Machine-learning estimates, not calculations

According to ML-estimated HSE06, one Ca atom in place of a host In atom immediately neighbouring an extra Cu atom between lattice sites in bixbyite In2O3 (remark: shallow levels aren't counted) has a transition level above valence band (+2/+1) of 0.63 eV.
According to surrogate HSE06, a nearest-neighbor pair of a Na atom occupying an Al site and As on the N site in wurtzite AlN [P63mc] (remark: shallow levels aren't counted) has a transition level above valence band (0/-1) of 2.25 eV.